These calculated values have been blurred a little, so none is exact

Compound  Symmetry  System  Method  Remark  Result
monoclinic HZO (HfZrO4)  Pc  substitutional lanthanum on the hafnium site adjacent to substitutional magnesium on the hafnium site, alloy in an ordered configuration  approximate HSE06  -  (0/-) acceptor level above the valence band 0.36 eV
4H-silicon carbide  P63mc  substitutional aluminum on the silicon site adjacent to substitutional boron on the carbon site  approximate HSE06  -  complex binding energy ((Al_Si–B_C)[0] from Al_Si[0] + B_C[0], positive if bound) 1.1 eV
hexagonal La2O3  P-3m1  F on O's site next to a vacancy of O  approximate HSE06  a level of v_O(-1) may be missing  complex binding energy ((F_O–v_O)[2-] from F_O[-] + v_O[-], positive if bound) -0.06 eV
aluminum nitride (AlN)  -  substitutional hafnium on the aluminum site adjacent to an interstitial hydrogen atom  approximate HSE06  -  (2+/0) transition level above the valence band 2.47 eV
ferroelectric orthorhombic hafnium dioxide  -  substitutional tantalum on the hafnium site adjacent to substitutional yttrium on the hafnium site  approximate HSE06  -  complex binding energy ((Ta_Hf–Y_Hf)[-] from Ta_Hf[0] + Y_Hf[-], positive if bound) 0.08 eV
C  Fd-3m  Ge on C's site next to O on C's site  approximate HSE06  -  complex binding energy ((Ge_C–O_C)[-] from Ge_C[0] + O_C[-], positive if bound) 2.52 eV
corundum (aluminium oxide)  -  substitutional yttrium on the aluminum site adjacent to substitutional zinc on the aluminum site  approximate HSE06  -  (+/0) donor level above the valence band 0.65 eV
beta-Si3N4  P63/m  O on N's site next to O on N's site  approximate HSE06  the host may rearrange around O_N–O_N(-2)  (0/2-) transition level above the valence band 4.73 eV
BN  F-43m  C on N's site next to C on N's site  approximate HSE06  -  (0/-) acceptor level above the valence band 1.53 eV
zincblende boron arsenide  -  v_As-mediated Te_As diffusion, q = -2  approximate HSE06  In r2SCAN the search met a form with two or more host atoms on other elements' sites, 8.0 eV under the path's top; The r2SCAN search in 64 sites also met a path whose top is at only about 7.8 eV; The program warned of excitonic_instability at the lowest form or on the highest hop, so an electronic state may not be the lowest  energy barrier for three-dimensional migration 9.37 eV
gallium(III) nitride (GaN)  -  substitutional zinc on the gallium site adjacent to an interstitial fluorine atom  approximate HSE06  Zn_Ga–F_i can rearrange into a lower defect  (-/2-) double acceptor level below the conduction band 1.65 eV
monoclinic IGZO (InGaZnO4)  P2/m  gallium-on-zinc antisite adjacent to a zinc-on-gallium antisite, alloy in an ordered configuration  approximate HSE06  -  complex binding energy ((Ga_Zn–Zn_Ga)[+] from Ga_Zn[+] + Zn_Ga[0], positive if bound) 0.28 eV
alpha-calcium fluoride  -  substitutional oxygen on the fluorine site adjacent to a missing fluorine atom  approximate HSE06  -  (-/2-) double acceptor level above the valence band 9.12 eV
silicon (Si)  -  silver on a lattice site adjacent to an interstitial hydrogen atom  approximate HSE06  -  (0/-) acceptor level above the valence band 1.16 eV
monoclinic ZrO2  P21/c  C on O's site next to Sr on Zr's site  approximate HSE06  C_O–Sr_Zr(+4) is lower with its parts further apart; the host may rearrange around C_O–Sr_Zr(+4); C_O–Sr_Zr(+4) may not be converged  (4+/2+) transition level above the valence band 3.07 eV
gallium(III) arsenide (GaAs)  -  substitutional selenium on the arsenic site adjacent to a missing arsenic atom  approximate HSE06  the host may rearrange around Se_As–v_As(0); Se_As–v_As(-2) can rearrange into a lower defect; Se_As–v_As can rearrange into a lower defect  (0/2-) transition level above the valence band 1.27 eV
bixbyite yttrium(III) oxide  -  v_Y-mediated Si_Y diffusion, q = -2  approximate r2SCAN  -  energy barrier for three-dimensional migration 2.81 eV
Ga2O3  C2/m  Be migration by the interstitial mechanism, β-phase, charge +2  approximate HSE06  -  migration energy along [0 1 0] 0.84 eV
wurtzite beryllia  P63mc  substitutional lithium on the beryllium site adjacent to a missing beryllium atom  approximate HSE06  Li_Be–v_Be can rearrange into a lower defect  complex binding energy (neutral defects, positive if bound) 1.65 eV
hafnon (hafnium orthosilicate)  -  substitutional aluminum on the silicon site adjacent to a missing oxygen atom  approximate HSE06  -  complex binding energy ((Al_Si–v_O)[-] from Al_Si[-] + v_O[0], positive if bound) -0.54 eV